Ce2F9K3 (R-3c) datasheet
ML-estimated atomic volume (typ.): 15.44 Å³

Product: CaIr$_{0.83}$Rh$_{0.17}$O$_{3}$ (calcium iridium rhodium oxide)
ML-estimated highest phonon frequency: 738 cm^-1

The ML-estimated elastic constant C11 shown by yttrium oxybromide is 130 gigapascals.

Mo2.85V0.15Ru4S12 is known to have a room-temperature ML-estimated band gap of 1.04 eV.